Approximate values from a learned model for known or invented materials:

When TiP on H-terminated diamond(111) is calculated with ML-r²SCAN with HSE06 band edges (remark: this method failed a lab check), the p-type Schottky barrier is 0.52 eV.